Surrogate-model predictions

Calculations on interstitial Fe (Fe_i) diffusion in O2Sn (space group P4_2/mnm, No. 136) (rutile, 1+ charge state) with ML-predicted HSE06 yield a migration barrier of 0.21 eV.
Calculations on substitutional Mg on the In site paired with substitutional Ga on the P site in zinc-blende InP (space group F-43m, No. 216) with surrogate HSE06 yield a pair binding energy ((Ga_P-Mg_In)^{-} formed from Ga_P^{0} + Mg_In^{-}, positive = bound) of 0.24 eV.
Calculations on substitutional Se on the O site paired with substitutional Mo on the Ga site in beta-Ga2O3 with ML-predicted HSE06 yield a pair binding energy ((Mo_Ga-Se_O)^{0} formed from Mo_Ga^{0} + Se_O^{0}, positive = bound) of 0.16 eV.
With ML-HSE06, we obtain for substitutional Na on the Cd site paired with substitutional I on the Te site in zinc-blende CdTe (space group F-43m, No. 216) a pair binding energy ((I_Te-Na_Cd)^{0} formed from I_Te^{+} + Na_Cd^{-}, positive = bound) of 0.62 eV.